Neural-network predictions (not first-principles results).

α-In<sub>2</sub>Se<sub>3</sub> monolayer (octahedral In down) supported on Re (0001) by ML-r2SCAN+rVV10 with HSE06 band edges (remark: this method failed a lab check) -> electron barrier -0.2 eV
ZrS<sub>3</sub> monolayer supported on Ti (10-10) by ML-r2SCAN+rVV10 with HSE06 band edges (remark: this method failed a lab check) -> electron barrier 0.0 eV
monolayer GaSe on As(0001) by ML-r2SCAN+rVV10 with HSE06 band edges (remark: this method failed a lab check) -> electron barrier 1.0 eV
monolayer InSe on RuAl(110) by ML-r2SCAN+rVV10 with HSE06 band edges (remark: this method failed a lab check) -> electron barrier 0.8 eV
monolayer HfSe2 on Ti3C2Cl2 by ML-r2SCAN+rVV10 with HSE06 band edges (remark: this method failed a lab check) -> electron barrier 0.2 eV
PdSe<sub>2</sub> monolayer supported on Rh (100) by ML-r2SCAN+rVV10 with HSE06 band edges (remark: this method failed a lab check) -> electron barrier 1.0 eV
Bi<sub>2</sub>Se<sub>3</sub> monolayer supported on Cu (110) by ML-r2SCAN+rVV10 with HSE06 band edges (remark: this method failed a lab check) -> electron barrier -0.8 eV
monolayer GaS on Rh(111) by ML-r2SCAN+rVV10 with HSE06 band edges (remark: this method failed a lab check) -> electron barrier 1.0 eV
InSe monolayer supported on Fe (110) by ML-r2SCAN+rVV10 with HSE06 band edges (remark: this method failed a lab check) -> electron barrier 0.7 eV
HfS<sub>2</sub> monolayer supported on Cu (110) by ML-r2SCAN+rVV10 with HSE06 band edges (remark: this method failed a lab check) -> electron barrier 0.3 eV
monolayer α-In2Se3 (octahedral In down) on NiSi2(111) by ML-r2SCAN+rVV10 with HSE06 band edges (remark: this method failed a lab check) -> electron barrier -0.4 eV
monolayer BiOBr on AuIn2(111) by ML-r2SCAN+rVV10 with HSE06 band edges (remark: this method failed a lab check) -> electron barrier -0.4 eV
MoS<sub>2</sub> monolayer supported on Mo (111) by ML-r2SCAN+rVV10 with HSE06 band edges (remark: this method failed a lab check) -> electron barrier 0.7 eV
WSSe monolayer (S side down) supported on Al (110) by ML-r2SCAN+rVV10 with HSE06 band edges (remark: this method failed a lab check) -> electron barrier 0.3 eV
SnO monolayer supported on MoSi<sub>2</sub> (110) by ML-r2SCAN+rVV10 with HSE06 band edges (remark: this method failed a lab check) -> electron barrier 1.6 eV
monolayer GaTe on VTe2 by ML-r2SCAN+rVV10 with HSE06 band edges (remark: this method failed a lab check) -> electron barrier 1.2 eV